Neural-network predictions for possibly hypothetical materials:

- tetragonal BaCu3NbO5 (space group #107), Cu_Ba + Ba_Cu antisite pair, charge: 0: ML-r²SCAN ΔE for site exchange of a nearby atom pair 2.98 eV
- La2CuRhO6 (space group P21/c), Rh and Cu on each other's sites, charge: 0: ML-r²SCAN ΔE for site exchange of a nearby atom pair 0.31 eV
- Ni3Sn2S2 (space group R-3m), Ni and Sn on each other's sites, charge: 0: ML-r²SCAN ΔE for site exchange of a nearby atom pair 3.25 eV
- tetragonal Hg3PbPd18Te9 (space group #107), Te_Pd + Pd_Te antisite pair, charge: 0: ML-r²SCAN ΔE for site exchange of a nearby atom pair 1.98 eV
- orthorhombic O8SnZr3 (space group #71), Sn_Zr + Zr_Sn antisite pair, charge: 0: ML-r²SCAN ΔE for site exchange of a nearby atom pair -0.22 eV
- monoclinic CCa6Cu2 (space group #14), Cu_Ca + Ca_Cu antisite pair, charge: 0: ML-r²SCAN ΔE for site exchange of a nearby atom pair 1.98 eV
- tetragonal Nb3S (space group #133), S_Nb + Nb_S antisite pair, charge: 0: ML-r²SCAN ΔE for site exchange of a nearby atom pair 2.64 eV
- orthorhombic SiZr (space group #62), Si_Zr + Zr_Si antisite pair, charge: 0: ML-r²SCAN ΔE for site exchange of a nearby atom pair 5.86 eV
- tetragonal Ag2MgSe4Sn (space group #82), Ag_Mg + Mg_Ag antisite pair, charge: 0: ML-r²SCAN ΔE for site exchange of a nearby atom pair 0.27 eV
- orthorhombic Mo6P5 (space group #72), P_Mo + Mo_P antisite pair, charge: 0: ML-r²SCAN ΔE for site exchange of a nearby atom pair 3.96 eV
- trigonal Al7AuCa2 (space group #164), Au_Al + Al_Au antisite pair, charge: 0: ML-r²SCAN ΔE for site exchange of a nearby atom pair 0.25 eV
- tetragonal B3FSi2Ti10 (space group #123), B_Si + Si_B antisite pair, charge: 0: ML-r²SCAN ΔE for site exchange of a nearby atom pair 1.71 eV
- orthorhombic As2BeSr2 (space group #59), Sr_Be + Be_Sr antisite pair, charge: 0: ML-r2SCAN+rVV10 ΔE for site exchange of a nearby atom pair 3.28 eV
- monoclinic CoKS3Zr (space group #11), K_Co + Co_K antisite pair, charge: 0: ML-r²SCAN ΔE for site exchange of a nearby atom pair 3.55 eV
- orthorhombic CuGeNi3 (space group #63), Ge_Cu + Cu_Ge antisite pair, charge: 0: ML-r²SCAN ΔE for site exchange of a nearby atom pair 0.62 eV
- triclinic FeO6ZnZr2 (space group #1), Fe_Zn + Zn_Fe antisite pair, charge: 0: ML-r2SCAN+U ΔE for site exchange of a nearby atom pair -0.19 eV